Estimated by a model fitted to DFT

Formula & Method & Remark & Result \\
\hline
I4/mmm MoSi2 (001) on a Fm-3m CdO (100) substrate & ML-predicted r2SCAN+rVV10 & this method failed a lab check: work of separation & work of separation (WoS) 3.09 J m⁻² \\
P4/mmm BaNb4O6 (001) on a P63/mmc Zr3Al3C5 (0001) substrate & ML-predicted r2SCAN+rVV10 & - & work of separation (WoS) 2.08 J m⁻² \\
Pnma IrSi(010) on P63/mmc AgAlO2(10-10) & ML-predicted r2SCAN+rVV10 & this method failed a lab check: work of separation & work of separation (WoS) 2.6 J m⁻² \\
Pm-3m HoTl(100) on I4/m Zr5Te4(100) & ML-predicted r2SCAN+rVV10 & - & work of separation (WoS) 1.64 J m⁻² \\
Rh(111) on Mo2C(101) (ζ-Fe2N structure) & ML-predicted r2SCAN+rVV10 & this method has passed no lab check, and failed one on pairs that react & interfacial cleavage energy 4.53 J m⁻² \\
Pnnm CuSe2 (101) on a Pm-3m TmTl (110) substrate & ML-predicted r2SCAN+rVV10 & - & work of separation (WoS) 2.21 J m⁻² \\
Pnma IrGe (011) on an I4/mmm ZrH2 (101) substrate & ML-predicted r2SCAN+rVV10 & - & work of separation (WoS) 2.72 J m⁻² \\
Pm-3m SrTl (100) on an I4/mmm TiH2 (101) substrate & ML-predicted r2SCAN+rVV10 & - & work of separation (WoS) 1.18 J m⁻² \\
P63/mmc CrSb(0001) on R-3m CuRhO2(01-12) & ML-predicted r2SCAN+rVV10 & this method failed a lab check: work of separation & work of separation (WoS) 2.5 J m⁻² \\
I4/mcm Mo5Ge3(110) on Fm-3m Rb2Se(111) & ML-predicted r2SCAN+rVV10 & this method failed a lab check: work of separation & work of separation (WoS) 0.47 J m⁻² \\
I41/amd TbVO4 (100) on a R-3m GaGeTe (0001) substrate & ML-predicted r2SCAN+rVV10 & - & work of separation (WoS) 0.28 J m⁻² \\
P4/mmm TiAl(101) on C2/m As2Te3(100) & ML-predicted r2SCAN+rVV10 & this method failed a lab check: work of separation & work of separation (WoS) 1.71 J m⁻² \\
P63/mmc MnAs (10-11) on an Im-3m W (111) substrate & ML-predicted r2SCAN+rVV10 & - & work of separation (WoS) 3.52 J m⁻² \\
R-3m Ba2PCl(0001) on P21/c ZrO2(110) & ML-predicted r2SCAN+rVV10 & - & work of separation (WoS) 0.42 J m⁻² \\
R-3m PdCoO2 (0001) on a Pnma P2O5 (100) substrate & ML-predicted r2SCAN+rVV10 & this method failed a lab check: work of separation & work of separation (WoS) 0.77 J m⁻² \\
P63/mcm Zr5Al3C (10-10) on a Pm-3m TlBr (110) substrate & ML-predicted r2SCAN+rVV10 & this method failed a lab check: work of separation & work of separation (WoS) 0.91 J m⁻² \\
P-3m1 ZrS2 (0001) on a P63/m Si3N4 (0001) substrate & ML-predicted r2SCAN+rVV10 & - & work of separation (WoS) 0.81 J m⁻² \\
R-3m MoB2 (10-11) on a P63/mmc Ti2AlN (10-10) substrate & ML-predicted r2SCAN+rVV10 & - & work of separation (WoS) 3 J m⁻² \\
Pm-3n Nb3Sn (110) on a Pm-3m TiRu (110) substrate & ML-predicted r2SCAN+rVV10 & - & work of separation (WoS) 4.76 J m⁻² \\
F-43m CdS (110) on a P63/mmc BaAgP (10-10) substrate & ML-predicted r2SCAN+rVV10 & - & work of separation (WoS) 0.62 J m⁻² \\
R-3m NaInSe2(10-14) on P-62m SrAs(10-10) & ML-predicted r2SCAN+rVV10 & - & work of separation (WoS) 0.95 J m⁻² \\
Pnma ZrPtGe (001) on a R-3m SrNiF6 (11-20) substrate & ML-predicted r2SCAN+rVV10 & this method failed a lab check: work of separation & work of separation (WoS) 3.5 J m⁻² \\
Pm-3m LaSn3(100) on Fm-3m BaSe(100) & ML-predicted r2SCAN+rVV10 & this method failed a lab check: work of separation & work of separation (WoS) 1.06 J m⁻² \\
P-43m Cu3VSe4 (100) on an I-42d ZnSiAs2 (100) substrate & ML-predicted r2SCAN+rVV10 & - & work of separation (WoS) 0.45 J m⁻² \\